Values estimated by a neural network for materials that may not exist

crystal	symmetry	theory	remark	result
triclinic MgMoO6Pt	P-1, No. 2	ML-HSE	-	predicted Eg^dir 2.28 eV
film of trigonal Li2CeN2 (0001) on hexagonal CdBr2 (0001)	-	ML-r²SCAN+rVV10	-	interface dipole potential -0.93 eV
film of tetragonal HgCdTe2 (100) [zincblende (110)] on orthorhombic FeSe2 (001)	-	ML-r²SCAN+rVV10	-	interface dipole potential -0.34 eV
monoclinic HfIn2MgO6	P21/c, No. 14	ML-r²SCAN	-	refractive index (RI) 2.07
monoclinic C3H8O6Nb2Zn	P21/c, No. 14	ML-r²SCAN+rVV10	-	predicted band gap volume deformation potential 1.11 eV
Y2ZnTiO6	R3	ML-r²SCAN shifted to the HSE06 gap	-	E_onset (direct absorption, α = 1/μm) 5.13 eV
orthorhombic AuSn4 (001)/cubic GaP (110)	-	ML-r²SCAN+rVV10 with HSE06 band edges	this method failed a lab check	Schottky barrier height for holes 0.79 eV
triclinic C14H9IrN2O10	P-1, No. 2	ML-r²SCAN	-	band gap Eg neglecting spin-orbit coupling (r2SCAN) 1.16 eV
tetragonal MgNi5O8	I-4m2, No. 119	ML-r²SCAN+U and HSE06	-	IIR of the strongest band 2381 km/mol
Ca2ScGa6	P-3m1	ML-r²SCAN	-	vF,rms 6.00 ×10⁵ m/s
La2Al4V3B3O21	Pbam	ML-r²SCAN	-	predicted band gap volume deformation potential -0.58 eV
tetragonal Sb9TaTi2	P-4m2, No. 115	ML-r²SCAN+rVV10	-	single-crystal elastic constant C12 58 GPa
β-ammonium carbamate (NH4CH2O2N)	-	ML-r²SCAN	-	Debye temperature 442 K
(311)-oriented cubic Au3Pd22Sb15Te3V2 surface	Fm-3, No. 202	ML-r²SCAN	-	direction-averaged surface stress (tensile positive) 1.25 N/m
Sr3Rh2Zn9	Immm	ML-r²SCAN	-	net spin moment 0.000 μB/atom
monoclinic ordered PtSe0.5S1.5	C2/m, No. 12	ML-r²SCAN+rVV10 shifted to the HSE06 gap	-	zero-frequency electronic refractive index 3.51